| Crystal | Symmetry | System | Theory | Remark | Result |
|---|---|---|---|---|---|
| rhombohedral K2PdPt3S6 | R-3m | Tm_Pt, optimal growth conditions for forming the defect | ML-r²SCAN+rVV10 with HSE06 band edges | further charges may be stable | defect formation energy with E_F halfway between the VBM and CBM 2.21 eV |
| monoclinic Ba9Al2InAs9 | Cm | v_Al, optimal growth conditions for forming the defect | ML-r²SCAN+rVV10 with HSE06 band edges | further charges may be stable | defect formation energy with E_F halfway between the VBM and CBM 1.42 eV |
| HgZnBr4 | I-4 | Te on Br's site | an ML model of the study of a defect (r²SCAN+rVV10, against HSE06's band edges) | further charges may be stable | defect formation energy for a midgap Fermi level, minimized over the allowed atomic chemical potentials 1.36 eV |
| orthorhombic ordered W0.5Mo0.5O3 | Amm2 | Ta_Mo, optimal growth conditions for forming the defect | ML-r²SCAN with HSE06 band edges | further charges may be stable | defect formation energy with E_F halfway between the VBM and CBM 1.58 eV |
| Be2Al3BS8 | P4/nmm | Ge on S's site | an ML model of the study of a defect (r²SCAN, against HSE06's band edges) | further charges may be stable | defect formation energy for a midgap Fermi level, minimized over the allowed atomic chemical potentials 2.78 eV |
| monoclinic Sn3O4 | P2_1/c | Nb_Sn | an ML model of the study of a defect (r²SCAN+rVV10, against HSE06's band edges, with one trapped carrier's self-interaction removed) | further charges may be stable | defect formation energy for a midgap Fermi level, minimized over the allowed atomic chemical potentials 0.67 eV |
| Al2Se3 | C2/m | Y on Al's site, in the growth that favours it most | ML-r²SCAN with HSE06 band edges | further charges may be stable | defect formation energy with E_F halfway between the VBM and CBM 0.57 eV |
| monoclinic Zn3Se2S | Cc | F_S, optimal growth conditions for forming the defect | ML-r²SCAN with HSE06 band edges | further charges may be stable | defect formation energy with E_F halfway between the VBM and CBM 1.02 eV |
| tetragonal Ba2MgTeO6 | I4/m | v_Ba, optimal growth conditions for forming the defect | ML-r²SCAN with HSE06 band edges | further charges may be stable | defect formation energy with E_F halfway between the VBM and CBM 1.62 eV |
| tetragonal CuAlGeS4 | I-4 | Y_Cu, optimal growth conditions for forming the defect | ML-r²SCAN with HSE06 band edges | further charges may be stable | defect formation energy with E_F halfway between the VBM and CBM 3.04 eV |
| YNbNi2Sn2 | Pmn21 | Y vacancy, in the growth that favours it most | ML-r²SCAN with HSE06 band edges | further charges may be stable | defect formation energy with E_F halfway between the VBM and CBM 3.14 eV |
| In4SeS3 | Pmn21 | Bi on Se's site, in the growth that favours it most | ML-r²SCAN+rVV10 with HSE06 band edges | further charges may be stable | defect formation energy with E_F halfway between the VBM and CBM 1.06 eV |
| tetragonal Al2GeSe | I-42d | Se_Ge, optimal growth conditions for forming the defect | ML-r²SCAN+rVV10 with HSE06 band edges | further charges may be stable | defect formation energy with E_F halfway between the VBM and CBM 0.96 eV |
| monoclinic Ba2Cu2ZrSe5 | C2/m | Ni_Cu | an ML model of the study of a defect (r²SCAN+rVV10, against HSE06's band edges) | further charges may be stable | defect formation energy for a midgap Fermi level, minimized over the allowed atomic chemical potentials 0.38 eV |
| orthorhombic Cs2NaTlBi2 | Ibam | H_i | an ML model of the study of a defect (r²SCAN+rVV10, against HSE06's band edges) | further charges may be stable | defect formation energy for a midgap Fermi level, minimized over the allowed atomic chemical potentials 1.20 eV |
| tetragonal Ag2CdSiSe4 | I-42m | v_Se, optimal growth conditions for forming the defect | ML-r²SCAN+rVV10 with HSE06 band edges | further charges may be stable | defect formation energy with E_F halfway between the VBM and CBM 1.71 eV |